Calculated results with some random noise added

compound  symmetry  system  method  remark  result
beta-Ga2O3  C2/m  C on O's site next to Fe on Ga's site  approximate DFT-HSE06  the host may rearrange around C_O–Fe_Ga(+5); C_O–Fe_Ga(+5) may not be converged  binding energy E_b (C_O⁴⁺ + Fe_Ga¹⁺ → (C_O–Fe_Ga)⁵⁺, > 0 is attractive) 1.07 eV
wurtzite GaN  P63mc  Al on Ga's site next to a vacancy of Ga  approximate DFT-HSE06  -  binding energy E_b (Al_Ga⁰ + Vac_Ga¹⁻ → (Al_Ga–Vac_Ga)¹⁻, > 0 is attractive) 0.42 eV
corundum (Al2O3)  -  silicon–gallium complex (Si_Al–Ga_Al)  approximate DFT-HSE06  -  binding energy E_b (neutral defects, > 0 is attractive) -0.17 eV
2H-MoS2  P63/mmc  hydrogen–phosphorus complex (H_i–P_S)  approximate DFT-HSE06  -  binding energy E_b (P_S¹⁻ + H_i¹⁺ → (P_S–H_i)⁰, > 0 is attractive) 1.37 eV